Machine-learning estimates, not calculations

Compound & Functional & Remark & Work of separation [J/m²] \\
\hline
PrOCl(001) with an In(110) overlayer & ML-r2SCAN+rVV10 & this method failed a lab check: work of separation & 0.2 \\
HfMo$_{2}$(100) with a Ti(0001) overlayer & ML-r2SCAN+rVV10 & - & 5.1 \\
MgCl$_{2}$(0001) with a Pd$_{4}$S(001) overlayer & ML-r2SCAN+rVV10 & this method failed a lab check: work of separation & 0.4 \\
CsO(010) with a TaGe$_{2}$(0001) overlayer & ML-r2SCAN+rVV10 & this method failed a lab check: work of separation & 1.1 \\